ML estimates for possibly hypothetical materials (not simulated directly)

| crystal | space group | theory | bulk modulus divided by modulus of rigidity |
|---|---|---|---|
| Li2Zr2Ti6C7 | P-3m1 | ML-r2SCAN | 1.53 |